Values estimated by a neural network for materials that may not exist (not simulated directly).

formula; space group; theory; remark; result
Nb₂TlPS₁₀; Pc; ML-r²SCAN+rVV10; -; effective mass of electrons 2.8 m₀
single-layer arsenene on an Ir(110) electrode; -; ML-r²SCAN+rVV10 with HSE06 band edges; this method failed a lab check; n-type barrier height 0.93 eV